# Surrogate-model predictions for known or invented materials (not calculations)

Q: What does ML-r2SCAN give for Ba$_3$Sc$_2$F$_{12}$ (P4/mbm)?
A: The ε$_s$ is 10.5.

Q: What does ML-r2SCAN and HSE06 give for CuNb2O6 (Pmmm)?
A: The ε$_s$ is 83.

Q: What does ML-PBEsol give for GdZnO$_2$ (P6$_3$/mmc)?
A: The ε$_s$ is 13.8.

Q: What does ML-r2SCAN give for Ba$_2$LaYCu$_2$Se$_6$ (Cmc2$_1$)?
A: The ε$_s$ is 14.6.

Task: estimate the ML-r2SCAN result for PrBi3P4O16 (P21).
Answer: ε$_s$ 21.1

Q: What does ML-r2SCAN give for MgCdPo$_{12}$O$_{26}$ (I$\bar{4}$2m)?
A: The ε$_s$ is 57.5.

Task: estimate the ML-r2SCAN+U result for double perovskite Sr$_2$CoNbO$_6$ (Fm$\bar{3}$m).
Answer: ε$_s$ 23.7

Task: estimate the ML-PBEsol+U result for Ba$_2$AcMoO$_6$ (P$\bar{1}$).
Answer: ε$_s$ 38.6

Task: estimate the ML-r2SCANh result for Hf$_2$(SiN$_2$)F$_6$ (I222).
Answer: ε$_s$ 11.7

Q: What does ML-r2SCAN give for Ba$_3$SrAl$_8$O$_{16}$ (Cmc2$_1$)?
A: The ε$_s$ is 9.6.

Task: estimate the ML-r2SCAN result for Ba3(VSe4)(VO4) (P-1).
Answer: ε$_s$ 12.2

Q: What does ML-r2SCAN+U, with HSE06's ε∞ give for Ag2CuSnO4 (P-1)?
A: The ε$_s$ is 9.3.

Task: estimate the ML-r2SCAN and r2SCAN+rVV10 result for FeAsTe (P2$_1$2$_1$2).
Answer: ε$_s$ 31.6

Q: What does ML-r2SCAN+U and HSE06 give for NaCrF$_6$ (P6$_3$/mmc)?
A: The ε$_s$ is 5.10.

Q: What does ML-r2SCANh give for TiThO4 (P21)?
A: The ε$_s$ is 40.9.

Task: estimate the ML-r2SCAN+D4 result for TiZn2H2O5 (P-3m1).
Answer: ε$_s$ 22.3